Rough figures, taken from calculations and perturbed at random

HfO2 [Pca21], La in place of one Hf atom next to a H interstitial; approximate HSE06; ε(+1/0) referenced to the valence band edge 0.79 eV
alpha-GaN, Mn_Ga-V_N complex; approximate HSE06; binding energy when E_F lies at mid-gap 1.57 eV
4H-SiC [P63mc], vacancy left by a missing Si atom and one H atom in an interstitial position on neighbouring sites; approximate HSE06 (remark: v_Si–H_i(+1) can rearrange into a lower defect; v_Si–H_i can rearrange into a lower defect; at or just beyond a band edge in HSE06); thermodynamic +1/0 level above the valence band 0.33 eV
monoclinic ZrO2 [P21/c], Ge substituting for Zr next to La on the Zr sublattice; approximate HSE06; -1/-3 ionization level above the VBM 4.24 eV